# ML estimates for known or invented materials (not first-principles results)

Calculations on Tl10Mo3O24 [P42/nmc, no. 137] with ML-r²SCAN yield an electronic permittivity of 6.30. With ML-r2SCAN+rVV10 with HSE06 band edges, we obtain for a cubic ScS(100)/tetragonal Ba4As2O(101) Schottky contact (remark: this method failed a lab check) an electron barrier of -0.01 eV. Calculations on Ti7MoCr6 [R-3, no. 148] with ML-r²SCAN yield a shear modulus of 45.0 GPa. Calculations on a (001)-oriented SrHf2SnS6 surface [C2/m, no. 12] with ML-r2SCAN+rVV10 yield an ionization energy of 4.74 eV. Calculations on the (311) surface of PbGa26N27 [Fm-3m] with ML-r²SCAN yield a surface energy of 1.05 J/m². Calculations on Re(0001) on Y2Si2O7(110) (thortveitite structure) with ML-r2SCAN+rVV10 with HSE06 band edges yield an electron barrier of 2.33 eV. Calculations on a film of cubic ZnTe(110) on hexagonal Ru(10-10) with ML-r2SCAN+rVV10 (remark: this method failed a lab check) yield a work of separation of 2.28 J/m². Calculations on a (107)-oriented LaNi2P2 surface [I4/mmm, no. 139] with ML-GGA-PBEsol yield a work function of 3.63 eV. Calculations on Zr49Mg42Y9 glass with ML-r²SCAN (remark: a learned potential made the glass) yield a formation energy of 0.12 eV/atom. Calculations on La63Sc21Sb16 glass with ML-r2SCAN+rVV10 (remark: a learned potential made the glass) yield a density of 5.76 g/cm³. With ML-r²SCAN, we obtain for the TiSb2/O-terminated diamond(001) interface an interface energy of -3.66 J/m². With ML-r²SCAN, we obtain for a (100)-oriented NiRh2Ir surface [P4mm, no. 99] a surface energy of 2.65 J/m². With ML-r2SCAN+rVV10, we obtain for Cs2K2NpTe4 [C2/m, no. 12] a formation energy of -1.28 eV per atom. Calculations on the (10-12) surface of Sr3Mg2Cu2P4 [P-3m1] (from the bulk band edges) with ML-HSE yield an ionization energy of 3.27 eV. With ML-r2SCAN+rVV10, we obtain for Cs2KAsI6 [Fm-3m] a hole mass of 1.89 m_e. Calculations on the cubic SrO(100)/cubic BaS(100) heterointerface with ML-r2SCAN+rVV10 with HSE06 band edges yield a valence offset (film less substrate) of -0.43 eV. With an ML model of the study of adsorption in HSE06+D4 (starting from r2SCAN's structures), we obtain for the (01-13) surface of Zn5W4 [P-3m1] an adsorption energy of Cl by HSE06+D4 of -2.05 eV. With ML-r2SCAN+rVV10, we obtain for BiIn3Te6 [Pmc21, no. 26] a predicted band gap of 0.70 eV. With ML-r²SCAN, we obtain for Pd dissolved in Ru at 600 K a free energy of segregation to grain boundaries of -0.38 eV. With ML-r2SCAN+rVV10, we obtain for SrLu3AlSiO9 [P21/c, no. 14] a formation energy of -3.62 eV per atom. With ML-r²SCAN, we obtain for TiCoTeO6 [P42nm, no. 102] an electron effective mass of 1.18 electron masses. Calculations on Pb2US4Br [C2/m] with ML-HSE yield a predicted band gap of 2.05 eV. Calculations on C at the O position in kieserite (MgSO4·H2O) with ML-r2SCAN with HSE06 band edges (remark: further charges may be stable) yield a transition level above valence band (0/-1) of 3.77 eV. Calculations on the (11-1) surface of SrPtAs2O5 [P21/c] (from the bulk band edges) with ML-r²SCAN yield an ionization energy of 5.49 eV. Calculations on LiAgZrSe3 [P21/m, no. 11] with ML-r²SCAN yield a hole mass of 0.69 m_e. With ML-r2SCAN+rVV10 with HSE06 band edges, we obtain for monolayer PtS2 on Mo(111) (remark: this method failed a lab check) an electron barrier of 1.74 eV. Calculations on Ce3Mn2GePd5Pt24 [P-6, no. 174] with ML-LDA yield a shear modulus of 65 GPa. Calculations on the junction between Na0.5Ag0.5TaO3 and KTa0.75Nb0.25O3, strained to SrTiO3 (001) with an ML model of a dielectric-dependent hybrid with spin–orbit coupling (remark: this method failed a lab check) yield a hole barrier from the first layer into the second of 0.66 eV. With ML-r2SCAN+U, we obtain for a neutral O vacancy in Bi4S2TeO15 [P1, no. 1] (O-rich) a formation energy of 2.12 eV. Calculations on a (0001)-oriented Sc2Mg3Cu4 surface [P-3m1, no. 164] with ML-r²SCAN yield a work function of 3.45 eV. With ML-r2SCAN+rVV10, we obtain for the TaN(11−20) (ε-TaN type)/Pt(001) interface (remark: this method failed a lab check) a work of separation of 2.90 J/m². Calculations on a (010)-oriented RbCaAsO4 surface [Pca21, no. 29] (from the bulk band edges) with ML-r²SCAN yield an ionization energy of 6.11 eV.